Compound, Symmetry, Case, Functional, Result
ordered Na0.25Li0.75NbO3, Pna21, -, ML-r2SCAN+rVV10, r2SCAN-BTE orientationally averaged lattice thermal conductivity at 300 K in the isotopically pure limit 2.87 W/m-K
Cu9TcNi7BiO20, Pc, -, ML-r2SCAN+U, estimated VBM–CBM gap 0.18 eV
La2PdNi2, P4/mbm, (201)-oriented surface, ML-r2SCAN, workfunction 2.88 eV
Pt(111) on Sr2TiO4(001) (K2NiF4 structure), -, -, ML-r2SCAN+rVV10 with HSE06 band edges, n-type Schottky barrier 1.41 eV